compound; space group; system; theory; remark; (0/−1) level relative to the valence band maximum [eV]
As4 Br3 Li3 S3; Pnma; S vacancy; ML-r²SCAN with HSE06 band edges; further charges may be stable; 2.3